Surrogate-model predictions for known or invented materials:

ML-HSE06 run on silver magnesium aluminum telluride (AgMg₂AlTe₄) (#121), Mg-site vanadium (remark: further charges may be stable) finished: acceptor ionization energy (0/−) = 2.52 eV